Machine-learning estimates, not calculations

ML-DFT-HSE06 predicts that a Ni–O defect pair (Ni(i)–O(C)) in 3C-SiC has a binding energy of the complex for O(C)[2+] + Ni(i)[0] ⇌ (O(C)-Ni(i))[2+] (positive = bound) of 0.44 eV. ML-DFT-HSE06 predicts that a F–As defect pair (FO–AsHf) in o-HfO2 (space group Pca2_1, orthorhombic) has a binding energy of the complex for As(Hf)[−] + F(O)[+] ⇌ (As(Hf)-F(O))[0] (positive = bound) of 0.55 eV.